Surrogate-model predictions

With ML-predicted HSE06, we obtain for gallium substituting for hafnium next to a chromium interstitial in HfZrO4 in Pc (an ordered alloy) a binding energy, neutral complex from neutral partners of 3.79 eV. With ML-estimated HSE06, we obtain for substitutional B on the Si site adjacent to N at an interstitial site in 4H-SiC in P63mc a binding energy of the pair in charge state -2 of 0.38 eV. With ML-predicted HSE06, we obtain for F at a site normally held by O in the first coordination shell of the Be_Hf substitutional defect in monoclinic HfO2 in P21/c a binding energy (attraction positive) for Be_Hf(+1) + F_O(+1) → Be_Hf–F_O(+2) of 0.37 eV. With ML-estimated HSE06, we obtain for a complex of interstitial Mn and interstitial Mn in silicon a binding energy (positive if they attract) (between neutral defects) of 1.13 eV. With ML-predicted HSE06, we obtain for N on O's site next to Sn on Zr's site in monoclinic ZrO2 a pair binding energy for a Fermi level at the conduction band's bottom of -0.53 eV.